Estimates, from a fitted model

Columns: ML-estimated lattice constant a [Angstrom]; ML-estimated formation enthalpy [eV/atom]
tetragonal Nb0.5Hf0.5As (space group I41md) | 3.593, -0.9
cubic LiMg2Si (space group Fm-3m) | 6.96, -0.21
LiCaH3 (space group Pm-3m) | 3.631, -0.59
tetragonal NaAgH2 (space group I-4) | 4.534, -0.02
Eu0.9Ca0.1F2 (space group Fm-3m) | 6.74, -4.1
cubic CuSbSe (space group P213) | 5.327, -0.18
tetragonal GdMn4Al8 (space group I4/mmm) | 9.29, -0.34
Zr2Sc (space group P63/mmc) | 3.500, -0.10
cubic Dy3Os6Si2 (space group Im-3m) | 7.94, -0.48
tetragonal BaIr2As2 (space group I4/mmm) | 4.010, -0.70
NaCuMg (space group P-62m) | 6.53, 0.00
tetragonal V7Ag (space group P4/mmm) | 4.948, 0.05
trigonal SrB2O3F2 (space group P31m) | 5.360, -3.3
BaAlCo2 (space group Fm-3m) | 5.202, -0.13
cubic Cs2F6KSc (space group Fm-3m) | 8.99, -3.6
tetragonal Cd0.9Zn0.1SiAs2 (space group I-42d) | 5.880, -0.20
hexagonal SnS3 (space group P63/mmc) | 5.666, -0.46
tetragonal Rb5Hg2I4Cl5 (space group I4/mcm) | 7.74, -1.5
cubic KAg3S2 (space group Fd-3m) | 6.79, -0.50
Zr2Al0.17Sn0.83C (space group P63/mmc) | 3.365, -0.9
cubic TmFe4P12 (space group Im-3) | 7.69, -0.56
tetragonal Rb2PbO2 (space group I4/mmm) | 8.47, -1.3
hexagonal Sr6Cr2S10 (space group P-62c) | 9.11, -1.9
hexagonal In3Zn7 (space group P63/mmc) | 5.697, -0.02
rhombohedral Mg2ScSbO6 (space group R3) | 5.222, -2.9
tetragonal CeNi2B2O (space group I4/mmm) | 4.247, -1.2
hexagonal TmSn6Rh6 (space group P6/mmm) | 6.36, -0.63
hexagonal Sc0.48Al0.52N (space group P63mc) | 3.724, -1.8
rhombohedral GeLiS3 (space group R-3c) | 7.54, -0.76
TlFe3Se2O12 (space group P63) | 7.09, -1.2
cubic LuBAu2 (space group Fm-3m) | 6.36, -0.57
hexagonal TbMg1.5Cd1.5 (space group P63/mmc) | 6.062, -0.30